ML-hybrid DFT (HSE06) gives Li8CaGe7Br2N12 (P-1) a heat of formation of -0.59 eV/atom.
ML-DFT (r2SCAN) predicts that a (110)-oriented surface of Hg$_{2}$CaF$_{6}$ (Immm, #71) has an IP of 7.98 eV.
ML-r2SCAN+rVV10 gives Cs$_{2}$YAg$_{2}$Te$_{2}$PbSe$_{2}$ (P$\bar{1}$, #2) a heat of formation of -1.07 eV/atom.
ML-DFT (r2SCAN) gives IrGa in contact with AlSb(110) an interfacial energy of 0.20 J/m².
ML-r2SCAN+rVV10 predicts that Au(111)/Tl(0001) (remark: this method failed a lab check) has a W$_{sep}$ of 1.66 J/m².
ML-hybrid DFT (HSE06) gives AuBiF5 (P1) an estimated energy band gap of 2.76 eV.
ML-DFT (PBEsol) predicts that the (10-11) surface of Zn2MnC (P63/mmc) has a surface energy σ of 1.40 J/m².
ML-r2SCAN+rVV10 with HSE06 band edges gives Tl(0001) in contact with GaPO$_{4}$(01$\bar{1}$2) (berlinite structure) a Schottky barrier to the conduction band of 2.37 eV.